Machine-learning estimates, not calculations

Q: What does ML-estimated r²SCAN+rVV10 give for an Os(0001)/RbTbSe2(10-14) stack (remark: this method failed a lab check: work of separation)?
A: The work of separation is 1.3 J/m^2.

Task: estimate the ML-estimated r²SCAN+rVV10 result for a RbHoS2(0001)/SrSb2O6(10-11) stack.
Answer: work of separation 0.3 J/m^2

Q: What does ML-estimated r²SCAN+rVV10 give for a RbHoO2(0001)/GdTaO4(010) stack?
A: The work of separation is 0.2 J/m^2.

Task: estimate the ML-estimated r²SCAN+rVV10 result for Fd-3m YPt2(110) on Pm-3m TiRu(100).
Answer: work of separation 4.3 J/m^2